At the ML-r2SCAN+rVV10 level, a neutral Ga vacancy in AgZnGaS3 [C222] (Ga-rich) shows a formation energy of 4.53 eV.